# Machine-learning estimates (not first-principles results)

## AlTiN2 [P4/mmm], (111) surface
ML-DFT-r2SCAN results
adsorption energy of CO by r2SCAN: -1.11 eV

## Zn4NbCN4 [I4/mmm]
ML-DFT-r2SCAN results
plasma energy in r2SCAN: 3.01 eV

## Sc4Al3Si [Pmm2, orthorhombic]
ML-DFT-r2SCAN results
formation energy: -0.52 eV per atom

## NaSbO3/SrZr0.25Sn0.75O3, coherently strained to (001)-oriented Ba0.5Pb0.5TiO3
an ML model of a dielectric-dependent hybrid+SOC results
remark: this method failed a lab check
electron barrier from the first layer into the second: 2.67 eV

## Sc2Ir3PtSi4 [P-4m2]
ML-DFT-r2SCAN results
shear modulus: 60 GPa

## Ni2PdIn [R3m, rhombohedral]
ML-r2SCAN+rVV10 results
plasma frequency: 5.11 eV

## CaSeO3 [Pnma], (001) surface
ML-DFT-r2SCAN results
ionization potential: 6.26 eV

## CrB2 [P6/mmm, hexagonal], vacancy-mediated boron self-diffusion, path: the easiest
ML-r2SCAN on a learned potential's paths results
migration barrier: 0.90 eV

## glassy In/Zr/Zn-doped SnO2 (12 cation % In, 7 cation % Zr and 3 cation % Zn)
ML-r2SCAN+rVV10 results
remark: a learned potential made the glass
formation energy: -1.87 eV/atom

## Ir in Ti at 400 K
ML-DFT-r2SCAN results
free energy of segregation to grain boundaries: -0.54 eV

## solid solution of indium in gold at a temperature of 500 K
ML-DFT-r2SCAN results
free energy of segregation to grain boundaries: -0.26 eV

## Cu2Mg9Zn14Te24 [Pm, monoclinic]
ML-DFT-r2SCAN results
electronic permittivity: 6.75

## tetragonal CoPt(101)/rhombohedral CaPdF6(01-12) stack
ML-r2SCAN+rVV10 results
remark: this method failed a lab check
work of separation: 1.90 J/m²

## Mg2Ga3BP2I9Cl [Pbca]
ML-DFT-r2SCAN results
bulk modulus: 11.4 GPa

## ferroelectric orthorhombic HfO2, lithium interstitial defect (Li_i)
an ML model of the study of a defect (r2SCAN, against HSE06's band edges) results
remark: further charges may be stable
defect's formation energy in mid-gap, under the growth that favours it: 0.17 eV

## Ni4AtO4(OH)3·2H2O [P-1, triclinic]
ML-DFT-r2SCAN results
shear modulus: 29.6 GPa

## MoIr3 in contact with GaAs(100)
ML-DFT-r2SCAN results
interface energy: 1.37 J/m²

## glassy germanium-antimony-tellurium-selenium (42 at.% Ge, 6 at.% Sb, 7 at.% Te and 45 at.% Se)
an ML model of a learned potential results
density: 4.81 g/cm³

## Cs3Pu2OCl10 [I4/mmm]
ML-DFT-HSE06 results
estimated band gap: 1.28 eV

## Y4S5 [Pbca, orthorhombic]
ML-DFT-r2SCAN results
formation energy: -2.37 eV per atom

## Sr4GeO6 [R-3c, rhombohedral], Ge_Sr + Sr_Ge antisite pair, charge: 0
ML-DFT-r2SCAN results
energy to exchange two nearby atoms: 4.18 eV

## glassy Bi-Ta-Zr-O (cation ratio Bi:Ta:Zr = 42:30:28)
ML-r2SCAN+rVV10 results
remark: a learned potential made the glass
formation energy: -2.62 eV/atom

## ZrS2 monolayer supported on VN(100)
ML-r2SCAN+rVV10 results
unrelaxed work of separation: 0.86 J/m²

## CdGa7Al7PbAs16 [C2, monoclinic]
ML-DFT-HSE06 results
formation energy: -0.45 eV per atom